Machine-learning estimates, not calculations

* 4H-SiC, F on the C sublattice immediately neighbouring S occupying one C site: surrogate HSE06 (remark: shallow levels aren't counted) transition level above valence band (+3/+2) 1.85 eV
* monoclinic HfO2, complex of Ba replacing a Hf atom and Sr on the Hf site: ML-predicted HSE06 (remark: shallow levels aren't counted) location of ε(0/-2) above the valence band edge 1.55 eV